Estimates, from a fitted model

For each compound: ML-estimated electron affinity [eV]; ML-estimated volume per atom V₀ [Å³]
Sn₃H₂₂N₃Cl₉O₅, 2.62 13.32
Pd₃Ca₂K₂Se₆, 3.30 25.3
GdNa₆Br₉, 2.13 29.2
PbRb₃F₅, 0.51 22.1